Surrogate-model predictions

crystal; functional; remark; separation work [J m⁻²]
film of hexagonal La(0001) on Rh(100); ML-estimated r²SCAN+rVV10; -; 4.45
film of Cr2AlC(0001) on Nb(100); ML-estimated r²SCAN+rVV10; -; 4.59
film of Ta2Ni(110) on Cu(110); ML-estimated r²SCAN+rVV10; -; 4.26
P63/mmc BN(0001) on Fm-3m K2S(111); ML-estimated r²SCAN+rVV10; -; 0.24
film of Ni3S2(01-12) on Ag(110); ML-estimated r²SCAN+rVV10; -; 2
film of FeNi3(111) on NaHF2(01-12); ML-estimated r²SCAN+rVV10; this method failed a lab check: work of separation; 0.41
film of Cr3C2(001) on TlInS2(0001); ML-estimated r²SCAN+rVV10; this method failed a lab check: work of separation; 0.94
film of Ti(0001) on CaSnF6(01-12); ML-estimated r²SCAN+rVV10; this method failed a lab check: work of separation; 3.77
film of V2C(111) on Rb2S5(001); ML-estimated r²SCAN+rVV10; this method failed a lab check: work of separation; 3.82
film of Nb2AlC(0001) on CoSi(111); ML-estimated r²SCAN+rVV10; -; 5.16
film of ScRh3(100) on CuAl(10-1); ML-estimated r²SCAN+rVV10; -; 5.1
film of PtSi(100) on NaYS2(0001); ML-estimated r²SCAN+rVV10; this method failed a lab check: work of separation; 0.82